C<sub>32</sub>H<sub>34</sub>N<sub>4</sub>S<sub>6</sub> (P-1) was studied in ML-r2SCAN+rVV10, where its effective hole mass equals 6.9 m0.

La<sub>5</sub>FeTi<sub>3</sub>O<sub>15</sub> (Cm) was studied in ML-r2SCAN+U, where its effective hole mass equals 5.0 m0.

V6Ga2GeIr2O23 (Cc) was studied in ML-r²SCAN, where its effective hole mass equals 8.0 m0.

Within ML-r2SCAN+U, Cu2NiF8 (P21/c) is found to have an effective hole mass of 9.0 m0.

sulvanite-type Cu<sub>3</sub>VSe<sub>4</sub> was studied in ML-r2SCAN+rVV10, where its effective hole mass equals 0.70 m0.

Within ML-r2SCAN+rVV10, averaged at 300 K, Ge5O(AsO4)6 (R-3) is found to have an average effective mass of holes of 8.9 m0.

Within ML-r²SCAN, IrSiH (P21/c) is found to have an effective hole mass of 0.37 m0.

C<sub>8</sub>H<sub>9</sub>NO (P2<sub>1</sub>/c) was studied in ML-r2SCAN+rVV10, where its effective hole mass equals 6.9 m0.

SrVOF<sub>5</sub> (Pbcm) was studied in ML-r²SCAN, where its effective hole mass equals 9.1 m0.

PaNb<sub>7</sub>Rh<sub>8</sub>O<sub>32</sub> (P2<sub>1</sub>3) was studied in ML-r2SCAN+rVV10, averaged at 300 K, where its average effective mass of holes equals 10.7 m0.

K<sub>4</sub>Ti<sub>4</sub>OF<sub>12</sub> (Cm) was studied in ML-r2SCAN+U+rVV10, where its effective hole mass equals 7.4 m0.

Within ML-r²SCAN, HgMoSe2 (R3m) is found to have an effective hole mass of 1.02 m0.

Within ML-r2SCAN+rVV10, Na<sub>6</sub>Pa<sub>2</sub>Sn<sub>3</sub>GeSe<sub>12</sub> (P6<sub>1</sub>) is found to have an effective hole mass of 1.22 m0.

AlGaBiSbO<sub>6</sub> (Cmcm) was studied in ML-r2SCAN+rVV10, where its effective hole mass equals 1.77 m0.

Within ML-r2SCAN+rVV10, CaCuSiTe<sub>3</sub> (Pc) is found to have an effective hole mass of 1.50 m0.

Within ML-r²SCAN, Rb<sub>2</sub>TaF<sub>7</sub> (C2/c) is found to have an effective hole mass of 36 m0.

NaMnInF<sub>6</sub> (Pm) was studied in ML-r2SCAN+U, where its effective hole mass equals 10.3 m0.

Within ML-HSE06 with spin-orbit coupling where it matters, averaged at 300 K, over all directions, Sr4Sn3TiO12 (P4/mmm) (carriers: holes) is found to have a HSE06 mean hole effective mass m<sub>h</sub>* of 1.80 m0.

Within ML-r2SCAN+rVV10, C<sub>4</sub>H<sub>6</sub>O<sub>2</sub>S<sub>4</sub> (P-1) is found to have an effective hole mass of 3.7 m0.

Y4In2O9 (Pm) was studied in ML-r²SCAN, where its effective hole mass equals 4.3 m0.

Within ML-r2SCAN+U, Cs<sub>2</sub>Si<sub>2</sub>CoO<sub>4</sub> (P-1) is found to have an effective hole mass of 6.0 m0.

Cu<sub>2</sub>CdSiTe<sub>3</sub>S (Cm) was studied in ML-r2SCAN+rVV10, where its effective hole mass equals 0.50 m0.

CrVTeO6 (P42nm) was studied in ML-r2SCAN+U, where its effective hole mass equals 9.3 m0.

Within ML-r²SCAN, KHgInF<sub>6</sub> (P-31c) is found to have an effective hole mass of 17.6 m0.